README: all listed values are machine-learned estimates of what the stated method would give and should not be cited as calculations or measurements. Some random noise has been added.

System: the Ru(0001)-on-baddeleyite-type HfO2(001) interface carrying Cl impurities at 1.4e15 cm⁻² (remark: this method failed a lab check: a work of adhesion's change between two substrates); functional: surrogate r2SCAN+rVV10; work of adhesion (energy per area to part the interface into relaxed surfaces, leaving the impurity where the energy is lower): about 0.41 J/m2.
If surrogate r2SCAN+rVV10 is used for the Ir(111)-on-corundum-type In2O3(0001) interface carrying 0.85 ML of S (remark: this method failed a lab check: a work of adhesion's change between two substrates), the resulting relaxed film-substrate work of separation is about 0.7 J/m².
In this work, the work of separation (relaxed, with the impurity staying on whichever surface gives the lower energy) for K(110) on rock salt-type TiC(110) with H at 0.83 monolayer coverage trapped beneath the film (remark: not checked against measurements) at the surrogate r2SCAN level is 0.7 J/m2.
Within surrogate r2SCAN, the relaxed work of separation (cost per unit area of detaching the film, with the impurity on the more favourable face) for the Ti(0001)/Sr-ended SrHfO3(010) (orthorhombic perovskite structure) stack with 3.0e14 atoms/cm² of S between the layers (remark: not checked against measurements) comes to 1.4 J/m².
The relaxed separation work obtained with surrogate r2SCAN for the Au(001)/O-ended delafossite-type PtCoO2(0001) stack with an amount of Cl equivalent to 0.60 ML between the layers (remark: not checked against measurements) is about 0.1 J/m2.
Based on surrogate r2SCAN, the relaxed work of separation (cost per unit area of detaching the film, with the impurity on the more favourable face) for the NiAl(110)/fluorite-type CoSi2(111) stack with F at a coverage of 0.81 ML between the layers (remark: not checked against measurements) is estimated at about 0.5 J/m².
As for the Nb(110)/rock salt-type NaCl(110) stack with 1.06 ML of F between the layers (remark: not checked against measurements), the interfacial work of separation with surrogate r2SCAN comes out at 0.4 J/m².
We consider Cu(111) deposited over C at 1/2 monolayer coverage on bixbyite-type Y2O3(110) (remark: not checked against measurements), for which the surrogate r2SCAN relaxed work of separation (impurity left on the energetically preferred surface) is 1.0 J/m2.
Surrogate r2SCAN relaxed interfacial work of separation for the Rh(001)/rhombohedral trifluoride-type AlF3(10-10) junction incorporating C impurities at 2.5e14 cm⁻² (remark: not checked against measurements): 0.21 J/m².
In the case of the interface between CoAl(110) and Al-ended AlB2(0001) (aluminium diboride structure) containing H at 4.7 atoms per nm² (remark: this method has passed no lab check, and failed one on pairs that react), the interfacial work of separation from surrogate r2SCAN+rVV10 is about 2.3 J/m².
